Compound	Space group	System	Method	Result
CaTlFe2Cl8	P2_1/m	-	ML-r2SCAN+U shifted to the HSE06 gap	direct absorption onset at α = 10 μm⁻¹ 2.6 eV
CoTiF6	C2/m	-	ML-r2SCAN+U	electron mass parallel to the c-axis 10 m_e
Ta6Ga2B	P-62m	-	ML-r²SCAN	imaginary part of the interband dielectric function at 1 eV 27
Co4Ga3Ge	P4/mmm	-	ML-r²SCAN	λ × ρ_0 13 ×10⁻¹⁶ Ω m²
Sr5CaAgSb3	P2/c	-	ML-r2SCAN+rVV10	predicted band gap in the presence of spin-orbit coupling 0.1 eV
cementite-type Pd3Si	-	Vac_Si (q = 0), Si-rich limit	ML-r²SCAN	change in total magnetic moment 0.0 Bohr magnetons
Pd9Ge2Sb	P4/mmm	-	ML-r²SCAN	DOS at the Fermi level (SOC included) 0.32 per eV per atom
InTa5S8	C2/m	-	ML-r²SCAN	wavelength at the reflectance minimum 514 nm
RbGdSb	P4/nmm	-	ML-r²SCAN	FM stabilisation energy against the most favourable competing order 0 meV per magnetic atom
TiCo2AlB4	Pmmm	-	ML-r²SCAN	elastic stiffness constant C11 493 GPa
La2CoInO6	Fm-3m	-	ML-r2SCAN+U	VB1–VB2 splitting 0.00 eV
Sr2YBiO6	Pn-3	at 300 K	ML-r²SCAN	lattice thermal conductivity 2.4 W/(m·K)